Calculated results with some random noise added

approximate HSE06 gives a Ca atom occupying a Ga site next to a Sc atom occupying a Ga site in wurtzite GaN (P63mc) a 0/-1 level relative to the VBM of 0.55 eV. approximate HSE06 predicts that a nearest-neighbor pair of a N atom occupying a C site and a Cl_C substitution in 4H-SiC has an energy of the +1/0 transition above the valence band top of 2.97 eV.